Properties predicted by machine learning:

| Compound | Space group | Case | Functional | Remark | Result |
|---|---|---|---|---|---|
| Ba2 Ca1 Sr1 Te4(20$\bar{1}$) slab | P2/m | from the bulk band edges | ML-r2SCAN+rVV10 | - | valence band maximum below the vacuum level 4.41 eV |
| B2 Ba1 Ge1 Mg2 O8 | P$\bar{1}$ | - | ML-r2SCAN meta-GGA | - | modulus of rigidity (G) 48.6 GPa |
| y-YDS | - | F-for-O substitution, in the growth that favours it most | ML-r2SCAN with HSE06 band edges | further charges may be stable | E$_{form}$ (E$_F$ at midgap) 0.34 eV |
| Ti$_5$Al$_2$C$_3$(0001)/Al$_5$C$_3$N(0001) stack | - | - | ML-r2SCAN+rVV10 with HSE06 band edges | this method failed a lab check | n-type barrier height 0.31 eV |
| amorphous Sr53B32Ta5Nb10 | - | - | ML-r2SCAN meta-GGA | a learned potential made the glass | mass density (ρ) 3.63 g/cm³ |
| Sr2NiHfS5 | Cmc21 | at 300 K | ML-r2SCAN+rVV10 | - | isotopically pure lattice thermal conductivity 1.91 W/(m K) |
| amorphous Hf66Sr34 oxynitride with 41% N | - | - | ML-r2SCAN with HSE06's shift | a learned potential made the glass; this method failed a lab check | estimated Tauc optical gap 3.39 eV |
| interface of LaAl$_{0.25}$Sc$_{0.75}$O$_3$ with KTa$_{0.25}$Sb$_{0.75}$O$_3$ grown on BaTiO$_3$(001) | - | - | an ML model of a dielectric-dependent hybrid with spin–orbit coupling | this method failed a lab check | conduction band step from LaAl$_{0.25}$Sc$_{0.75}$O$_3$ to KTa$_{0.25}$Sb$_{0.75}$O$_3$ -3.81 eV |
| Ir1 O6 Y2 | P2$_1$2$_1$2$_1$ | - | ML-r2SCAN meta-GGA | - | clamped-ion dielectric permittivity ε(∞) 6.27 |
| AlSiNSeF2 | Pm | interstitial N | ML-r2SCAN+rVV10 with HSE06 band edges | further charges may be stable | transition level ε(0/1-) measured from the VBM 1.62 eV |
| O5 Si1 Tl2(210) slab | Pnnm | - | ML-r2SCAN meta-GGA | - | specific surface energy 0.61 J m-2 |
| TaSi on amorphous SiO$_2$ | - | - | ML-r2SCAN meta-GGA | a learned potential made the glass; this method failed a lab check | WF_eff 4.29 eV |